Estimated by a model fitted to DFT

{"compound": "Sc5Ge3 (10-10) [P63/mcm]/cobalt aluminide (110) [Pm-3m] junction", "method": "ML-predicted r2SCAN+rVV10", "work of interfacial separation [J m-2]": 3.4}
{"compound": "Hf2Ge (112) [I4/mcm]/silver iodide (111)B [F-43m] junction", "method": "ML-predicted r2SCAN+rVV10", "remark": "this method failed a lab check: work of separation", "work of interfacial separation [J m-2]": 1.2}